ML estimates for possibly hypothetical materials (not first-principles results):

1. Cmmm Nb5B6(010) on Pnnm In4Se3(100), fit 2: ML-r2SCAN+rVV10 (remark: this method failed a lab check) ideal work of separation (W_sep) 2.64 J m-2
2. Be(0001) [P63/mmc] on top of InGaN2(010) [Pmc21] [wurtzite (10-10)]: ML-r2SCAN+rVV10 (remark: this method failed a lab check) ideal work of separation (W_sep) 2.38 J m-2